ML estimates for materials that may not exist (not simulated directly)

| Crystal | Space group | Method | Remark | Result |
|---|---|---|---|---|
| LiZnBe2AlS5 | Cmc21 | ML-GW (G₀W₀@r2SCAN) | - | estimated band gap E_g 5.25 eV |
| RbTl3Bi2Te2 | P-1 | ML-r2SCAN+rVV10 | - | electron effective mass m* 0.257 m0 |
| Fr2KGdBr6 | Fm-3m | ML-r2SCAN+rVV10 | - | estimated band gap E_g 3.74 eV |
| La-terminated La2SiO5 (010) (X1 oxyorthosilicate type)/Ti (0001) interface | - | ML-r2SCAN+rVV10 | this method failed a lab check | work of interfacial separation per unit area 1.89 J/m^2 |
| BaCa2Mg3 | P4/mmm | ML-r²SCAN | - | bulk modulus B 21.8 GPa |
| TiRuO4 | Cmmm | ML-r2SCAN+U | - | formation energy from the elements -2.25 eV per atom |
| Cu2NiMoO6 | P21/c | ML-r2SCAN+U | - | electron effective mass m* 4.1 m0 |
| V3Si on AlN(000-1) | - | ML-r2SCAN with HSE06 band edges | this method failed a lab check | n-type Schottky barrier 2.29 eV |